Formula	Theory	Remark	ΔEf [eV per atom]
amorphous Sr39Hf27Mg26Zr8 oxide	ML-r2SCAN+rVV10	a learned potential made the glass	-3.34